# Learned estimates of DFT results (not simulated directly)

Formula	Space group	Case	Method	Result
Fm-3m AgCl(110) on P42/mnm SnO2(100)	-	-	ML-r2SCAN+rVV10 with HSE06 band edges	valence-band offset (film minus the substrate) 2.10 eV
Dy2MnIr3	P63/mmc	(10-14) surface plane	ML-r2SCAN	r2SCAN-calculated adsorption energy E_ads for H2O -1.07 eV